ML-r2SCAN+rVV10 predicts that monolayer SnS2 on TaSe2 has an unrelaxed work of adhesion of 0.24 J/m2.

ML-r2SCAN+rVV10 predicts that monolayer MoSi2N4 in contact with hafnium nitride (100) has an unrelaxed work of adhesion of 0.83 J/m2.

ML-r2SCAN+rVV10 gives monolayer arsenene on Tl(0001) an unrelaxed work of adhesion of 0.48 J/m2.

ML-r2SCAN+rVV10 gives monolayer tin monoxide in contact with graphite an unrelaxed work of adhesion of 0.22 J/m2.

ML-r2SCAN+rVV10 predicts that monolayer SnS2 on TaS2 has an unrelaxed work of adhesion of 0.24 J/m2.

ML-r2SCAN+rVV10 gives monolayer tungsten diselenide in contact with cobalt disilicide (110) an unrelaxed work of adhesion of 0.51 J/m2.

ML-r2SCAN+rVV10 predicts that monolayer phosphorene in contact with Nb2CS2 has an unrelaxed work of adhesion of 0.33 J/m2.

ML-r2SCAN+rVV10 gives monolayer GaTe on HfSiS an unrelaxed work of adhesion of 0.29 J/m2.

ML-r2SCAN+rVV10 gives monolayer HfS2 on Ni(100) an unrelaxed work of adhesion of 1.76 J/m2.

ML-r2SCAN+rVV10 gives monolayer lead iodide in contact with palladium(111) an unrelaxed work of adhesion of 1.11 J/m2.

ML-r2SCAN+rVV10 predicts that monolayer α-In2Se3 (tetrahedral In down) on VSe2 has an unrelaxed work of adhesion of 0.24 J/m2.

ML-r2SCAN+rVV10 predicts that monolayer α-In2Se3 (octahedral indium down) in contact with hafnium ditelluride has an unrelaxed work of adhesion of 0.29 J/m2.

ML-r2SCAN+rVV10 predicts that monolayer germanium monosulfide in contact with palladium ditelluride has an unrelaxed work of adhesion of 0.34 J/m2.

ML-r2SCAN+rVV10 gives monolayer tin monoxide in contact with niobium(110) an unrelaxed work of adhesion of 1.57 J/m2.

ML-r2SCAN+rVV10 gives monolayer WSSe (Se side down) on HfN(100) an unrelaxed work of adhesion of 0.98 J/m2.

ML-r2SCAN+rVV10 gives monolayer WSSe (S side down) in contact with Ti2CCl2 an unrelaxed work of adhesion of 0.29 J/m2.

ML-r2SCAN+rVV10 gives monolayer SnSe on Ga(010) an unrelaxed work of adhesion of 1.05 J/m2.

ML-r2SCAN+rVV10 gives monolayer PtTe2 on Pt(100) an unrelaxed work of adhesion of 2.09 J/m2.

ML-r2SCAN+rVV10 predicts that monolayer WSi2N4 in contact with PdBi2 has an unrelaxed work of adhesion of 0.31 J/m2.

ML-r2SCAN+rVV10 predicts that monolayer lead iodide in contact with chromium(100) has an unrelaxed work of adhesion of 2.89 J/m2.

ML-r2SCAN+rVV10 predicts that monolayer zirconium trisulfide in contact with Td-WTe2 has an unrelaxed work of adhesion of 0.28 J/m2.

ML-r2SCAN+rVV10 predicts that monolayer molybdenum ditelluride in contact with hafnium nitride (100) has an unrelaxed work of adhesion of 1.43 J/m2.

ML-r2SCAN+rVV10 predicts that monolayer titanium trisulfide in contact with Pt3Sn(111) has an unrelaxed work of adhesion of 1.13 J/m2.

ML-r2SCAN+rVV10 gives monolayer platinum disulfide in contact with PtTe an unrelaxed work of adhesion of 0.34 J/m2.

ML-r2SCAN+rVV10 predicts that monolayer h-BN in contact with vanadium diselenide has an unrelaxed work of adhesion of 0.28 J/m2.

ML-r2SCAN+rVV10 predicts that monolayer zirconium disulfide in contact with titanium ditelluride has an unrelaxed work of adhesion of 0.26 J/m2.

ML-r2SCAN+rVV10 predicts that monolayer molybdenum diselenide in contact with lead(110) has an unrelaxed work of adhesion of 0.43 J/m2.

ML-r2SCAN+rVV10 gives monolayer bismuth oxychloride in contact with molybdenum(110) an unrelaxed work of adhesion of 0.89 J/m2.

ML-r2SCAN+rVV10 gives monolayer molybdenum diselenide in contact with titanium diselenide an unrelaxed work of adhesion of 0.28 J/m2.

ML-r2SCAN+rVV10 predicts that monolayer palladium disulfide in contact with niobium carbide (100) has an unrelaxed work of adhesion of 0.99 J/m2.

ML-r2SCAN+rVV10 predicts that monolayer zirconium diselenide in contact with hafnium nitride (100) has an unrelaxed work of adhesion of 1.79 J/m2.

ML-r2SCAN+rVV10 gives monolayer α-In2Se3 (tetrahedral indium down) in contact with Ta2Se an unrelaxed work of adhesion of 0.31 J/m2.